Approximate values from a learned model for possibly hypothetical materials.

| Crystal | Space group | Case | Functional | Remark | Result |
|---|---|---|---|---|---|
| PbPd2S4 | P21/m | - | ML-HSE06 | - | electronic permittivity 11.2 |
| KTaO3/LaIn0.5Al0.5O3 heterojunction, strained to KNbO3 (001) | - | - | an ML model of a dielectric-dependent hybrid + SOC | this method failed a lab check | electron barrier from the first layer into the second 2.54 eV |
| TiNb3Mo2PO18 | #31 | - | ML-HSE06 | - | predicted band gap 3.36 eV |
| MnNi3–InGaP2(001) interface | - | - | ML-r²SCAN with HSE06 band edges | this method failed a lab check | electron barrier 0.79 eV |
| amorphous Sb52Ca28Al20 oxide | - | - | ML-r²SCAN+rVV10 | a learned potential made the glass | formation energy -2.28 eV/atom |
| sodium platinum sulfide (NaPt2S3) | #166 | - | ML-r²SCAN+rVV10 | - | electron effective mass 0.42 m_e |
| K(CH3)2I | C2/c | - | ML-r²SCAN+rVV10 | - | electron effective mass 0.57 m_e |
| europium vanadium oxide (Eu2V2O7) | #12 | - | ML-r2SCAN | - | plasma frequency 0.27 eV |
| Te2H7FeS8P(010) | #14 | from the bulk band edges | ML-r²SCAN+U+rVV10 | - | ionization potential 5.32 eV |
| P42/mnm MgF2(100) with an Im-3m V(110) overlayer | - | - | ML-r²SCAN+rVV10 with HSE06 band edges | this method failed a lab check | electron barrier 2.58 eV |
| amorphous Pb67Al19Sc14 oxide | - | - | ML-r²SCAN+rVV10 | a learned potential made the glass | density 7.03 g/cm³ |
| Ti2MoN4 | P-3m1 | - | ML-r²SCAN, quasi-harmonic to first order | - | mean linear thermal expansion at 300 K by r2SCAN 7.8 10⁻⁶/K |
| Ca2As7Ge | #99 | - | ML-r2SCAN | - | formation energy -0.43 eV/atom |
| Cs2KSiF7 | #127 | - | ML-HSE06 | - | electronic permittivity 2.06 |
| P in Cu at 550 K | - | - | ML-r2SCAN | - | free energy of segregation to grain boundaries -0.87 eV |
| amorphous SiO2/HfO2 with a mixed-oxide dipole layer (75% Cs, 25% Na) | - | - | ML-r2SCAN | a learned potential made the glass; this method failed a lab check; the HfO2 is largely crystalline | threshold shift -2.174 V |
| tantalum ruthenium arsenide (TaRuAs) | #216 | point defect C_{As}, at the chemical potential limit most favorable to the defect | ML-r²SCAN with HSE06 band edges | further charges may be stable | formation energy with Fermi level in mid gap 5.51 eV |
| Ga-Ru-Rh-Mg compound GaRuRh5Mg | #12 | - | ML-r2SCAN | - | bulk modulus 221 GPa |
| Zn0.75Mg0.25S0.8125Te0.1875/GaSb0.3125P0.6875 heterojunction, strained to GaAs (110) | - | - | ML-HSE06 + SOC | this method failed a lab check | electron barrier from the first layer into the second 0.19 eV |
| manganese tin palladium fluoride (Mn4Sn3Pd2F26) | #1 | - | ML-r²SCAN+U+rVV10 | without LO-TO splitting | highest zone-center phonon 643 cm-1 |
| Rb3Co(CO2)6 | #202 | - | ML-r²SCAN+U | - | electron effective mass 17.0 m_e |
| YFeSbIrS6 | P21/c | Ho on Y's site, in the growth that favours it most | ML-r²SCAN with HSE06 band edges | further charges may be stable | formation energy with Fermi level in mid gap 0.08 eV |
| a-Fe-Co-B-Si (34 at.% Co, 17 at.% B and 14 at.% Si, balance Fe) | - | - | ML-r2SCAN | a learned potential made the glass | density 7.30 g/cm³ |
| CuAl2–Ge(100) interface | - | - | ML-r²SCAN with HSE06 band edges | this method failed a lab check | electron barrier 0.57 eV |